A fitted model's guesses.

[ML-r2SCAN and HSE06] ZrSc2PtO6 [C2/m]: lattice contribution to the static dielectric constant = 13.5
[ML-r2SCAN] Ca3ZrSi2O9 [P21/c]: lattice contribution to the static dielectric constant = 9.3
[ML-r2SCAN and r2SCAN+rVV10] Si2Te3S [Cm]: lattice contribution to the static dielectric constant = 1.26
[ML-r2SCAN+U and HSE06] Ca2FeMoO6 [C2]: lattice contribution to the static dielectric constant = 21.5
[ML-r2SCAN] CuSc2Hf4Y [R-3m]: lattice contribution to the static dielectric constant = 8.1
[ML-r2SCAN] Zr3Tm3LiNa2O12 [P-1]: lattice contribution to the static dielectric constant = 14.1
[ML-r2SCAN] double perovskite OsNd2LiO6: lattice contribution to the static dielectric constant = 14.2
[ML-r2SCAN] PbCsTeF [P-6m2]: lattice contribution to the static dielectric constant = 25.2
[ML-r2SCAN+U and HSE06] PdCo3As4O14 [P2_1/c]: lattice contribution to the static dielectric constant = 4.28
[ML-r2SCAN+U and HSE06] TiV2Ge2O10 [P1]: lattice contribution to the static dielectric constant = 19.0
[ML-r2SCAN and r2SCAN+rVV10] Ba(HSO3)2 [P-1]: lattice contribution to the static dielectric constant = 3.79
[ML-r2SCAN] Ba3BN3 [P4/mmm]: lattice contribution to the static dielectric constant = 28.1
[ML-r2SCAN+U and HSE06] CrCs2F4 [P2_1/c]: lattice contribution to the static dielectric constant = 5.5
[ML-r2SCAN] HgZnSe2 [Pmn21]: lattice contribution to the static dielectric constant = 6.8
[ML-r2SCAN] potassium orthostannate [P-1]: lattice contribution to the static dielectric constant = 4.53
[ML-r2SCAN] InSc5S8 [I-4]: lattice contribution to the static dielectric constant = 24.1
[ML-r2SCAN] ZnIn2SnN4 [I-4]: lattice contribution to the static dielectric constant = 5.1
[ML-r2SCAN] niobium titanium phosphate [R3c]: lattice contribution to the static dielectric constant = 9.4
[ML-r2SCAN+U and PBEsol+U] inverse spinel nickel aluminate [P4_122]: lattice contribution to the static dielectric constant = 5.0
[ML-PBEsol+U] pyrochlore neodymium ruthenate: lattice contribution to the static dielectric constant = 13.6
[ML-r2SCAN] SrLi2GeTe4 [I-42m]: lattice contribution to the static dielectric constant = 5.2
[ML-r2SCAN] SrCa5HfTi4O16 [P-1]: lattice contribution to the static dielectric constant = 99
[ML-r2SCAN] Ca3Sr3SbAsN2 [P2_1/m]: lattice contribution to the static dielectric constant = 13.3
[ML-r2SCAN and PBEsol+U] Zn2Na2O3 [I4_1/amd]: lattice contribution to the static dielectric constant = 7.1